Compound & Space group & Case & Functional & Remark & Valence band maximum below the vacuum level [eV] \\
\hline
EuEr2S4 & Pnma, No. 62 & (210) facet, from the bulk band edges & ML-HSE06 & 4f levels left out & 4.78 \\
Ag2SeO4 (silver selenate) & I-42m, No. 121 & (101) facet, from the bulk band edges & ML-HSE06 & - & 7.06 \\
Mg2Sn2AsP3 & C2, No. 5 & (10-1) facet, from the bulk band edges & ML-HSE06 & - & 5.74 \\
Ca3Mg2In6Te9As2S2 & Pbca, No. 61 & (100) facet, from the bulk band edges & ML-HSE06 & - & 5.52 \\
Cd3MoN4 & I-42m, No. 121 & (103) facet, from the bulk band edges & ML-HSE06 & - & 5.49 \\
LuBi3O6 & P31c, No. 159 & (10-10) facet, from the bulk band edges & ML-HSE06 & - & 5.72 \\
MgPdTeO6 & P312, No. 149 & (11-20) facet, from the bulk band edges & ML-HSE06 & - & 9.00 \\
HgTeCl & C2/m, No. 12 & (131) facet, from the bulk band edges & ML-HSE06 & - & 5.93 \\
Ag2MgCO4 & I-4, No. 82 & (100) facet, from the bulk band edges & ML-HSE06 & - & 6.85 \\
Si3Sn3Pd2SeS13 & R3, No. 146 & (0001) facet, from the bulk band edges & ML-r2SCAN & - & 6.34 \\
Tl2PuCl6 & C2/m, No. 12 & (001) facet, from the bulk band edges & ML-HSE06 & - & 7.40 \\
InAlO3 & C2/m, No. 12 & (601) facet, from the bulk band edges & ML-HSE06 & - & 8.10 \\
Ba2Te3O10 & C2/m, No. 12 & (001) facet, from the bulk band edges & ML-r²SCAN+U & - & 5.32 \\
KAsBrF3 & P-1, No. 2 & (010) facet, from the bulk band edges & ML-HSE06 & - & 6.93 \\
RbS2 & I-42d & (100) surface, from the bulk band edges & ML-r²SCAN+rVV10 & - & 4.54 \\
La2SnO5 & Pnma, No. 62 & (001) facet, from the bulk band edges & ML-HSE06 & - & 6.37 \\
Zn2WO5 & Pc, No. 7 & (110) facet, from the bulk band edges & ML-HSE06 & - & 8.18 \\
C20H19Br & Pc, No. 7 & (010) facet, from the bulk band edges & ML-HSE06 & - & 5.54 \\
Sc2Ge2O7 & C2/m & (010) surface, from the bulk band edges & ML-HSE06 & - & 8.15 \\
SrCrAs2O7 & P-1, No. 2 & (011) facet, from the bulk band edges & ML-HSE06 & - & 5.97 \\
H6C5Br2N2 & P3m1, No. 156 & (11-20) facet, from the bulk band edges & ML-HSE06 & - & 6.57 \\
MgBe2N2 & P-4m2 & (001) surface, from the bulk band edges & ML-HSE06 & - & 3.40 \\
B24H26Cd2N4O10 & P-1, No. 2 & (001) facet, from the bulk band edges & ML-HSE06 & - & 6.61 \\
CrMnNbO6 & Cm, No. 8 & (100) facet, from the bulk band edges & ML-HSE06 & - & 7.88 \\
CoTiO(PO4) & Pnma & (001) surface, from the bulk band edges & ML-r²SCAN+U & - & 6.15 \\
Ca6S5Se & C2/m, No. 12 & (20-1) facet, from the bulk band edges & ML-HSE06 & - & 5.37 \\
CsAg3Te2 & C2/m, No. 12 & (111) facet, from the bulk band edges & ML-HSE06 & - & 4.35 \\
Ca3Cr2Si3O12 garnet & - & (100) facet, from the bulk band edges & ML-HSE06 & - & 7.03 \\
LaYAs2O8 & I-4m2, No. 119 & (001) facet, from the bulk band edges & ML-HSE06 & - & 8.43 \\
Si & P43212 & (110) surface, from the bulk band edges & ML-HSE06 & - & 5.38 \\
MnAlCrO4 spinel & Imma, No. 74 & (110) facet, from the bulk band edges & ML-HSE06 & - & 5.58 \\
MnAlSi & P3212, No. 153 & (11-21) facet, from the bulk band edges & ML-r2SCAN & - & 4.71 \\